{"compound": "Cd8Te7Se", "space_group": "F-43m", "method": "ML-HSEsol", "theoretical density [g cm⁻³]": 5.83}